Surrogate-model predictions

| Formula | Space group | Case | Method | Migration barrier [eV] |
|---|---|---|---|---|
| 4H-silicon carbide | P63mc, #186 | cobalt hopping between interstitial positions, q = +3 | surrogate hybrid DFT (HSE06) | 3.23 |